{"formula": "barium palladium fluoride BaPd2F10", "sg": "#155", "case": "(0001) face", "xc": "ML-r2SCAN+rVV10", "specific surface energy [J m⁻²]": 0.38}
{"formula": "MnFO4(001)", "sg": "#141", "xc": "ML-r²SCAN", "specific surface energy [J m⁻²]": 0.13}